# Approximate values from a learned model

Calculations on the lithium titanium vanadium oxide LiTiV2O6 in P1, No. 1 with ML-r2SCAN+U yield a B/G of 2.0.